| Compound | Symmetry | Theory | Index of refraction along c at a wavelength of 589 nm |
|---|---|---|---|
| orthorhombic LaZnInTe3 | Pnma | ML-r²SCAN shifted to the HSE06 gap | 4.08 |
| Ti2Pt2AlSb | I-42d | ML-r²SCAN shifted to the HSE06 gap | 5.69 |
| AgSnVO$_{4}$ | Imma, orthorhombic | ML-r²SCAN+U shifted to the HSE06 gap | 2.24 |
| CaCoGeF$_{6}$ | P4$_{2}$nm, tetragonal | ML-r²SCAN+U shifted to the HSE06 gap | 1.59 |
| Na4Y3BiSe8 | R-3m | ML-r²SCAN shifted to the HSE06 gap + spin-orbit coupling | 2.64 |
| NaSnAs | P63mc | ML-r²SCAN+rVV10 shifted to the HSE06 gap | 3.57 |
| C27H34S6RuSi3 | R3 | ML-r²SCAN+rVV10 shifted to the HSE06 gap | 1.89 |
| CaCoF5 | C2/m | ML-r²SCAN+U shifted to the HSE06 gap | 1.51 |
| SrCa$_{2}$V$_{2}$O$_{8}$ | R$\bar{3}$, rhombohedral | ML-r²SCAN shifted to the HSE06 gap | 2.03 |
| CrO$_{3}$ | Ama2, orthorhombic | ML-r²SCAN shifted to the HSE06 gap + spin-orbit coupling | 2.24 |
| TiTlTeP$_{3}$F$_{26}$ | P$\bar{3}$, trigonal | ML-r²SCAN+rVV10 shifted to the HSE06 gap | 1.50 |
| Ca8AuSb5 | I-4 | ML-r²SCAN shifted to the HSE06 gap + spin-orbit coupling | 3.66 |